{"formula": "PdS", "sg": "No. 84", "case": "neutral Pd vacancy, Pd-rich", "xc": "ML-r²SCAN", "formation enthalpy [eV]": 2.59}
{"formula": "Ba2TiSe4", "sg": "No. 55", "xc": "ML-r²SCAN", "ε_elec from r2SCAN": 8.1}
{"formula": "Fm-3m Al (100)/P6/mmm ThNi2 (10-11) interface", "xc": "ML-r2SCAN+rVV10", "remark": "this method failed a lab check", "work of separation (WoS) [J/m2]": 3.03}
{"formula": "V3AuC2", "sg": "No. 12", "xc": "ML-r²SCAN", "r2SCAN plasma frequency [eV]": 3.01}
{"formula": "amorphous As17Se30S46Te7", "xc": "ML-r2SCAN+rVV10", "remark": "a learned potential made the glass", "mass per unit volume [g/cm^3]": 3.47}
{"formula": "Si0.25Ge0.75/In0.125Al0.875As0.375P0.625 on GaAs(110)", "xc": "ML-HSE06 + spin-orbit coupling", "remark": "this method failed a lab check", "band offset CBM(In0.125Al0.875As0.375P0.625) − CBM(Si0.25Ge0.75) [eV]": -0.02}
{"formula": "Ga0.625Al0.375As/Mg0.3125Cd0.6875Se heterojunction on a (001) GaSb substrate", "xc": "ML-HSE06 + spin-orbit coupling", "remark": "this method failed a lab check", "band offset VBM(Al0.375Ga0.625As) − VBM(Cd0.6875Mg0.3125Se) [eV]": 1.16}
{"formula": "In0.6875Ga0.3125As0.8125P0.1875/In0.375Al0.625As on InP(110)", "xc": "ML-HSE06 + spin-orbit coupling", "remark": "this method failed a lab check", "band offset CBM(In0.375Al0.625As) − CBM(In0.6875Ga0.3125As0.8125P0.1875) [eV]": 0.63}
{"formula": "amorphous Si42Zr34Y16Al8 oxynitride with 55% N", "xc": "ML-r2SCAN with HSE06's shift", "remark": "a learned potential made the glass; this method failed a lab check", "predicted Eg (Tauc) [eV]": 3.56}
{"formula": "In0.6875Al0.3125As0.25Sb0.75/In0.125Al0.875As0.375Sb0.625 heterojunction on a (001) InP substrate", "xc": "ML-HSE06 + spin-orbit coupling", "remark": "this method failed a lab check", "band offset CBM(In0.125Al0.875As0.375Sb0.625) − CBM(In0.6875Al0.3125As0.25Sb0.75) [eV]": 0.28}
{"formula": "MnNi5", "sg": "No. 12", "xc": "ML-r²SCAN", "remark": "without LO-TO splitting", "top zone-centre optical mode [cm⁻¹]": 292}
{"formula": "non-crystalline B0.7Li0.24La0.06O1.26", "xc": "ML-r²SCAN", "remark": "a learned potential made the glass", "static k value": 6.18}
{"formula": "Ba2P3", "sg": "No. 69", "case": "(111) slab", "xc": "an ML model of the study of adsorption in HSE06+D4 (starting from r2SCAN+rVV10's structures)", "CO adsorption energy (HSE06+D4) [eV]": -0.62}
{"formula": "Ti4Ga8Co3Mo3Ru6", "sg": "No. 81", "xc": "ML-r²SCAN", "plasma energy [eV]": 1.89}
{"formula": "NbGa3 contact on Ga2AsP (001)", "xc": "ML-r²SCAN", "interface energy [J/m2]": 1.07}
{"formula": "TiS contact on InP (110)", "xc": "ML-r²SCAN", "interface energy [J/m2]": 0.86}